Estimated by a model fitted to DFT

{"compound": "Ba(110) on SnO2(110) (rutile structure)", "method": "ML-estimated r2SCAN+rVV10", "remark": "this method failed a lab check: a work of adhesion's change between two substrates", "work of separation (WoS) [J m⁻²]": 2.44}